1. Tc3Ca on amorphous ZrO2: ML-r2SCAN (remark: a learned potential made the glass; this method failed a lab check) EWF 3.57 eV
2. CsSeCN (space group #62), H_i: ML-HSE06 (remark: further charges may be stable) (0/-1) CTL above the VBM 2.36 eV
3. Zn2BeO3 (space group #44), Al_Be: ML-HSE06 (remark: further charges may be stable) (+1/0) CTL above the VBM 3.53 eV
4. Ti4SiNi5B9 (space group #63): ML-r2SCAN heat of formation -0.74 eV/atom